# Approximate values from a learned model for real and hypothetical materials

| crystal | symmetry | case | functional | remark | transition level ε(0/1−) measured from the VBM [eV] |
|---|---|---|---|---|---|
| Be1 Li2 Se4 Sn1 | I-4 | aluminum replacing tin | ML-r²SCAN with HSE06 band edges | further charges may be stable | 0.55 |
| zinc blende Sn0.5Si0.5 | - | scandium replacing silicon | ML-DFT-HSE06 | further charges may be stable | 0.16 |
| Ba1 F1 P1 Zn1 | P4/nmm | barium vacancy defect | ML-r²SCAN with HSE06 band edges | further charges may be stable | 0.04 |
| ordered Cd0.5Zn0.5Te | P-4m2 | lithium replacing cadmium | ML-r²SCAN+rVV10 with HSE06 band edges | further charges may be stable | 0.04 |
| Ag1 La1 Se3 Zn1 | P2_1/m | silver vacancy defect | ML-DFT-HSE06 | further charges may be stable | 0.03 |
| Ca1 Np1 S4 Tl2 | P2/m | calcium self-interstitial | ML-r²SCAN+rVV10 with HSE06 band edges | further charges may be stable | 1.61 |
| Mo1 O4 Sr1 | P2_1/c | interstitial hydrogen | ML-DD-RSH-CAM | further charges may be stable | 6.47 |
| Al1 Cu2 Li1 Te2 | P2_1 | interstitial hydrogen | ML-r²SCAN with HSE06 band edges | further charges may be stable | 0.48 |